Learned estimates of DFT results (not first-principles results):

crystal; symmetry; case; functional; energy to exchange two nearby atoms [eV]
BaRu₂Si; R3̄m; (Ru_Si + Si_Ru) defect complex, charge: 0; ML-r²SCAN; 1.6